Surrogate-model predictions

According to ML-predicted DFT-HSE06, C(Hf)–F(O) in o-HfO2 (Pca2_1, no. 29) (remark: shallow levels aren't counted) has a transition level above valence band (+2/+1) of 0.85 eV.